{"compound": "RuAl (110) deposited on bismite-structured Bi2O3 (010)", "method": "ML-r²SCAN+rVV10 with HSE06 band edges", "n-type Schottky barrier height [eV]": 1.15}
{"compound": "tetragonal Pt5TaMg4", "space_group": "P4/mmm, tetragonal", "method": "ML-hybrid DFT (HSE06)", "estimated bandgap energy [eV]": 0.00}